Surrogate-model predictions

| formula | functional | remark | W_sep [J/m2] |
|---|---|---|---|
| tetragonal PdHg(101) deposited on zircon-type HfSiO4(110) | estimated r2SCAN+rVV10 | this method failed a lab check: work of separation | 0.51 |